Machine-learning estimates, not calculations

{"compound": "zinc telluride (ZnTe)", "system": "Si_Te–Al_Zn center", "method": "ML-estimated HSE", "complex binding energy for (Al_Zn-Si_Te)′ formed from Al_Zn• + Si_Te′′ (positive means attraction) [eV]": 1.03}
{"compound": "wurtzite BeO", "space_group": "#186", "system": "interstitial Ti (Tiᵢ) diffusion, 2+ charge state", "method": "ML-r²SCAN", "migration barrier [eV]": 1.68}
{"compound": "zinc oxide (ZnO)", "system": "Ta_Zn–In_Zn center", "method": "ML-HSE", "complex binding energy for Fermi energy at the valence band edge (positive means attraction) [eV]": -1.28}
{"compound": "rhombohedral perovskite LaAlO₃", "system": "V_O–In_La center", "method": "estimated HSE", "complex binding energy for (In_La-V_O)• formed from In_La× + V_O• (positive means attraction) [eV]": 0.27}
{"compound": "4H-SiC", "space_group": "P63mc", "system": "Pt on Si's site next to vanadium (V, which isn't a vacancy) on Si's site", "method": "ML-predicted HSE", "remark": "shallow levels aren't counted", "(2-/3-) defect level above the top of the valence band [eV]": 2.98}
{"compound": "hexagonal La₂O₃", "space_group": "#164", "system": "F_O–Be_La center", "method": "ML-predicted HSE", "complex binding energy for (Be_La-F_O)× formed from Be_La′ + F_O• (positive means attraction) [eV]": 0.52}
{"compound": "Ge", "system": "interstitial O (Oᵢ) diffusion, 2- charge state", "method": "surrogate HSE", "migration barrier [eV]": 1.4}
{"compound": "monoclinic ordered Hf₀.₅Zr₀.₅O₂", "space_group": "#7", "system": "Mnᵢ–Ta_Hf center, an ordered alloy", "method": "ML-estimated HSE", "remark": "shallow levels aren't counted", "(0/-) defect level above the top of the valence band [eV]": 4.74}
{"compound": "indium phosphide (InP)", "system": "V_P–Zr_In center", "method": "surrogate HSE", "remark": "shallow levels aren't counted", "(2+/0) defect level above the top of the valence band [eV]": 0.74}
{"compound": "corundum (Al₂O₃)", "system": "Hᵢ–Si_O center", "method": "ML-estimated HSE", "complex binding energy for (Si_O-Hᵢ)′′′ formed from Si_O′′ + Hᵢ′ (positive means attraction) [eV]": -0.1}
{"compound": "gallium phosphide (GaP)", "system": "interstitial vanadium diffusion, 3+ charge state", "method": "ML-r²SCAN", "migration barrier [eV]": 1.48}
{"compound": "ZrO2", "space_group": "P21/c", "system": "As migration by the interstitial mechanism, monoclinic, charge +1", "method": "ML-predicted r²SCAN", "migration barrier [eV]": 2.76}
{"compound": "α-quartz GeO₂", "space_group": "#152", "system": "interstitial P (Pᵢ) diffusion, 3+ charge state", "method": "ML-estimated HSE", "migration barrier [eV]": 1.65}
{"compound": "Si", "system": "Mnᵢ–Pt_Si center", "method": "estimated HSE", "complex binding energy for Fermi energy at the conduction band edge (positive means attraction) [eV]": 1.46}
{"compound": "monoclinic indium gallium zinc oxide (InGaZnO₄)", "space_group": "#10", "system": "Sn_Zn–Al_Zn center, an ordered alloy", "method": "surrogate HSE", "complex binding energy for (Al_Zn-Sn_Zn)••• formed from Al_Zn• + Sn_Zn•• (positive means attraction) [eV]": -0.61}
{"compound": "LiTaO3", "space_group": "R3c", "system": "Mn migration by the interstitial mechanism, rhombohedral, charge +3", "method": "ML-HSE", "migration barrier [eV]": 1.58}